a-Ca0.56Zr0.44O0.828N0.408 was studied in ML-r2SCAN+rVV10 (remark: a learned potential made the glass), where its E equals 94 GPa. VRh3 on 4H-SiC(000-1) was studied in ML-r²SCAN, where its specific interfacial energy equals 0.56 J/m^2. The (111) face of Ti5Ta2N8 in C2/m, no. 12 was studied in ML-r²SCAN, where its surface energy per unit area equals 1.55 J/m^2. LaZnSbO in P4/nmm, no. 129 (carriers: both) was studied in ML-HSE06 with spin-orbit coupling where it matters, over all directions, where its electron effective mass m* equals 0.221 m_e. Within ML-HSE, Y3CuSiTe7 in P63 is found to have a clamped-ion dielectric permittivity ε(∞) of 9.4. Within ML-r²SCAN, ZrMn7Sn8Ir8 in Ama2 is found to have a ħω_p (r²SCAN) of 2.13 eV. amorphous 70.3SnO2-14.5Ga2O3-6.7In2O3-8.5ZnO (mol%) was studied in ML-r²SCAN (remark: a learned potential made the glass), where its static relative permittivity ε_r equals 14.2. Sb2Te(0001) [P-3m1]/GaN(0001)A [P6_3mc] was studied in ML-r2SCAN+rVV10 with HSE06 band edges (remark: this method failed a lab check), where its n-type barrier height equals 0.54 eV. Within ML-r2SCAN+rVV10, a-Zr0.71P0.29O1.988N0.105 (remark: a learned potential made the glass) is found to have an E of 105 GPa. Within ML-r2SCAN+D3, a-Si37Ge5Se58 (remark: a learned potential made the glass) is found to have an energy of formation of -0.31 eV per atom. A dilute Pb impurity in Zr in P6_3/mmc, no. 194 was studied in ML-r²SCAN, where its solution energy E_sol (elemental solute reference) equals -0.88 eV. Within ML-DFT-LDA, MgHf3N2 in P6_3/mmc, no. 194 is found to have a bulk modulus of 156 GPa. Within ML-r²SCAN, Na2LiAgSe2 in Ibam, no. 72 is found to have an electron effective mass m* of 0.229 m_e. Within ML-r²SCAN, the (331) surface of MnAl3Ge in F-43m is found to have a workfunction of 4.25 eV. Within ML-r²SCAN, PaGa2Ni9Sb3 in P4/nmm, no. 129 is found to have a ρ(300 K) of 47 uOhm cm. Pnma SrHfO3(010) on Fm-3m AgCl(100), fit 2 was studied in ML-r2SCAN+rVV10 with HSE06 band edges, where its hole barrier from SrHfO3 into AgCl equals -1.28 eV. Within ML-r2SCAN+rVV10, the (013) face of CaLuAlGeO6 in P2_1, no. 4 is found to have a surface energy per unit area of 1.85 J/m^2. A neutral Zn monovacancy in Ca7La3Mg2Zn2 in Imma, no. 74 (Zn-rich) was studied in ML-r²SCAN, where its formation energy E_f equals 0.90 eV. Within ML-HSE, a Sr-on-Ag substitution in Ag2ScInO4 in P-3m1, no. 164 (remark: further charges may be stable) is found to have an ε(+/0) − E_v of 2.13 eV. LiTl(110) [Pm-3m]/In2O3(0001) [R-3c], fit 3 was studied in ML-r2SCAN+rVV10 with HSE06 band edges (remark: this method failed a lab check), where its n-type barrier height equals -0.52 eV. FePd5Al2 in Amm2 was studied in ML-GGA-PBEsol, where its ρ(300 K) equals 20.7 uOhm cm. Within ML-r²SCAN, TiRhPtZn in F-43m, no. 216 is found to have a formation energy of -0.80 eV per atom. Pmn21 Ag3PS4(110) on Pa-3 ZnSe2(110) was studied in ML-r2SCAN+rVV10 with HSE06 band edges, where its hole barrier from Ag3PS4 into ZnSe2 equals -0.48 eV. Within ML-DD-RSH-CAM, Se on the Zn site in ZnSe in F-43m, no. 216 (remark: further charges may be stable) is found to have an ε(+/0) − E_v of 0.96 eV.